A fitted model's guesses for materials that may not exist

Cd$_{4}$Ca$_{7}$SrBr$_{8}$O$_{8}$ (C2/m), T = 300 K / ML-r2SCAN+rVV10 / isotopically pure lattice thermal conductivity: 1.94 W/(m K)
La2Ti4O11 (C2/c), at 300 K / ML-DFT-r2SCAN / isotopically pure lattice thermal conductivity: 2.71 W/(m K)
Sn$_{2}$BeZnRb$_{4}$Te$_{8}$ (P4$_{2}$/nnm) / ML-r2SCAN+rVV10 / mean lattice thermal conductivity with one isotope of each element at 300 K by the Boltzmann equation in r2SCAN: 0.84 W/(m K)
CsCrSe$_{2}$O$_{8}$ (C2/m) / ML-DFT-r2SCAN / mean lattice thermal conductivity with one isotope of each element at 300 K by the Boltzmann equation in r2SCAN: 1.42 W/(m K)
Ga$_{2}$Ca$_{2}$BaAs$_{4}$ (C2/c) / ML-r2SCAN+rVV10 / mean lattice thermal conductivity with one isotope of each element at 300 K by the Boltzmann equation in r2SCAN: 1.67 W/(m K)
Zn$_{2}$YSbO$_{6}$ (R3) / ML-DFT-r2SCAN / mean lattice thermal conductivity with one isotope of each element at 300 K by the Boltzmann equation in r2SCAN: 3.00 W/(m K)
Ti$_{4}$Hg$_{3}$PbO$_{12}$ (Im$\bar{3}$), T = 300 K / ML-r2SCAN+U / isotopically pure lattice thermal conductivity: 2.11 W/(m K)
SrY2O4 (Fd-3m) / ML-DFT-r2SCAN / mean lattice thermal conductivity with one isotope of each element at 300 K by the Boltzmann equation in r2SCAN: 13.2 W/(m K)
K$_{2}$P$_{2}$TeO$_{8}$ (P4bm), T = 300 K / ML-r2SCAN+U / isotopically pure lattice thermal conductivity: 0.98 W/(m K)
UScO$_{4}$Cl (P$\bar{1}$), T = 300 K / ML-DFT-r2SCAN / isotopically pure lattice thermal conductivity: 3.03 W/(m K)
La$_{2}$NiGeO$_{6}$ (R3), T = 300 K / ML-r2SCAN+U / isotopically pure lattice thermal conductivity: 3.6 W/(m K)
NbTaSrSe$_{4}$ (Pbcm), temperature: 300 / ML-DFT-r2SCAN / mean lattice thermal conductivity with one isotope of each element at 300 K by the Boltzmann equation in r2SCAN: 4.8 W/(m K)
Ca2Ga2S5 (Pbca) / ML-r2SCAN+rVV10 / mean lattice thermal conductivity with one isotope of each element at 300 K by the Boltzmann equation in r2SCAN: 1.34 W/(m K)
Al$_{4}$Lu$_{4}$Sr$_{3}$Ba$_{3}$O$_{18}$ (P4mm) / ML-DFT-r2SCAN / mean lattice thermal conductivity with one isotope of each element at 300 K by the Boltzmann equation in r2SCAN: 3.14 W/(m K)
ordered ZnS$_{0.5}$Se$_{0.5}$ (R3m) / ML-DFT-r2SCAN / mean lattice thermal conductivity with one isotope of each element at 300 K by the Boltzmann equation in r2SCAN: 19.5 W/(m K)
Ba$_{3}$GeO$_{5}$ (P4/ncc), T = 300 K / ML-DFT-r2SCAN / isotopically pure lattice thermal conductivity: 1.23 W/(m K)